At the ML-DFT-r2SCAN level, Ba₂Ag₂HgBPd₁₁ (Pmm2) shows a R(550 nm) of 53 %.
According to ML-r2SCAN+U, MgThV2O8 (P21) has an estimated smallest direct band-gap energy Eg,dir of 3.5 eV.
At the ML-DFT-r2SCAN level, the Au-Ti-Sn compound Au₂TiSn (P4/mmm) shows an elastic constant C66 of 49 GPa.
At the ML-DFT-r2SCAN level, Mg₄Al₂HgSe₃S₅ (P1̄) shows a theoretical minimum κL of 0.60 W/mK.